Surrogate-model predictions

{"compound": "Cs2PbCl6(100) [Fm-3m]/BaSnF6(10-10) [R-3] interface", "method": "ML-estimated r2SCAN+rVV10", "ideal work of separation [J/m2]": 0.35}
{"compound": "SrTiN2(001) [P4/nmm]/CaGeN2(001) [I-42d] interface", "method": "ML-estimated r2SCAN+rVV10", "ideal work of separation [J/m2]": 1.78}